formula; space group; case; method; result
ScSr3P3; Pnma; temperature: 300; ML-r2SCAN meta-GGA; mean κ_lat at room temperature with no phonon–isotope scattering (r2SCAN phonon BTE) 2.11 W m-1 K-1
Fr6CsRb2Sb3; P213; at 300 K; ML-r2SCAN+rVV10; lattice thermal conductivity without isotope scattering 0.262 W m-1 K-1
Ca3SeO2; P-3m1; at 300 K; ML-r2SCAN meta-GGA; lattice thermal conductivity without isotope scattering 7.7 W m-1 K-1
Co5Ti3Sc6O20; R-3c; 300 K; ML-r2SCAN+U; lattice thermal conductivity without isotope scattering 6.2 W m-1 K-1
K2Si2S5; C2/c; temperature: 300; ML-r2SCAN+rVV10; mean κ_lat at room temperature with no phonon–isotope scattering (r2SCAN phonon BTE) 0.58 W m-1 K-1
Y3CuO6; P-1; at 300 K; ML-r2SCAN+U; lattice thermal conductivity without isotope scattering 7.7 W m-1 K-1
ZrMg4N4; P-1; 300 K; ML-r2SCAN meta-GGA; lattice thermal conductivity without isotope scattering 7.2 W m-1 K-1
NaYS2; R-3m; temperature: 300; ML-r2SCAN+rVV10; mean κ_lat at room temperature with no phonon–isotope scattering (r2SCAN phonon BTE) 5.1 W m-1 K-1
V4MgO8; P-1; 300 K; ML-r2SCAN+U; lattice thermal conductivity without isotope scattering 10.3 W m-1 K-1
HgZnBaSe3; P-3; 300 K; ML-r2SCAN+rVV10; lattice thermal conductivity without isotope scattering 0.62 W m-1 K-1
BiLaSO6; Cmcm; 300 K; ML-r2SCAN meta-GGA; lattice thermal conductivity without isotope scattering 1.82 W m-1 K-1
Ba2Si3BPO12; I-4; -; ML-r2SCAN meta-GGA; mean κ_lat at room temperature with no phonon–isotope scattering (r2SCAN phonon BTE) 2.24 W m-1 K-1
AlNaS2; C2/c; temperature: 300; ML-r2SCAN meta-GGA; mean κ_lat at room temperature with no phonon–isotope scattering (r2SCAN phonon BTE) 1.53 W m-1 K-1
ZnLiAgSiTe4; I-4; -; ML-r2SCAN meta-GGA; mean κ_lat at room temperature with no phonon–isotope scattering (r2SCAN phonon BTE) 2.46 W m-1 K-1
CsInSi7Te12; P1; temperature: 300; ML-r2SCAN meta-GGA; mean κ_lat at room temperature with no phonon–isotope scattering (r2SCAN phonon BTE) 0.240 W m-1 K-1
RbMgCl3; R-3; at 300 K; ML-r2SCAN meta-GGA; lattice thermal conductivity without isotope scattering 1.01 W m-1 K-1
Sc4Ge3O12; P-1; -; ML-r2SCAN meta-GGA; mean κ_lat at room temperature with no phonon–isotope scattering (r2SCAN phonon BTE) 4.7 W m-1 K-1
Mg2TeS; R3m; -; ML-r2SCAN meta-GGA; mean κ_lat at room temperature with no phonon–isotope scattering (r2SCAN phonon BTE) 12.0 W m-1 K-1
Ba5P2S2; I-4m2; 300 K; ML-r2SCAN+rVV10; lattice thermal conductivity without isotope scattering 1.28 W m-1 K-1
Ge2As2S7; P-1; at 300 K; ML-r2SCAN meta-GGA; lattice thermal conductivity without isotope scattering 1.01 W m-1 K-1
CsRbFeS2; Ibam; at 300 K; ML-r2SCAN+rVV10; lattice thermal conductivity without isotope scattering 1.20 W m-1 K-1
Ce2SiGeO7; C2/c; 300 K; ML-r2SCAN+U; lattice thermal conductivity without isotope scattering 2.47 W m-1 K-1
Hg2InAlCs3Cl11; C2/m; 300 K; ML-r2SCAN+rVV10; lattice thermal conductivity without isotope scattering 0.289 W m-1 K-1
Mo2NdTlO8; P4/nnc; 300 K; ML-r2SCAN meta-GGA; lattice thermal conductivity without isotope scattering 1.17 W m-1 K-1
SmKP2S6; P21; -; ML-r2SCAN meta-GGA; mean κ_lat at room temperature with no phonon–isotope scattering (r2SCAN phonon BTE) 0.96 W m-1 K-1
Mg3LaSb3; R-3; 300 K; ML-r2SCAN+rVV10; lattice thermal conductivity without isotope scattering 3.8 W m-1 K-1
Ba2MgSb2; Ibam; -; ML-r2SCAN+rVV10; mean κ_lat at room temperature with no phonon–isotope scattering (r2SCAN phonon BTE) 1.62 W m-1 K-1
Ga4GeSb2S; I-4; temperature: 300; ML-r2SCAN+rVV10; mean κ_lat at room temperature with no phonon–isotope scattering (r2SCAN phonon BTE) 9.3 W m-1 K-1
Tl2AgAl3Ge3O12; P1; -; ML-r2SCAN meta-GGA; mean κ_lat at room temperature with no phonon–isotope scattering (r2SCAN phonon BTE) 0.94 W m-1 K-1
Ga2InSe4; Imm2; 300 K; ML-r2SCAN meta-GGA; lattice thermal conductivity without isotope scattering 1.53 W m-1 K-1
La2SF4; P42/mnm; 300 K; ML-r2SCAN meta-GGA; lattice thermal conductivity without isotope scattering 3.16 W m-1 K-1
PuScAcO6; C2/c; 300 K; ML-r2SCAN+U; lattice thermal conductivity without isotope scattering 4.0 W m-1 K-1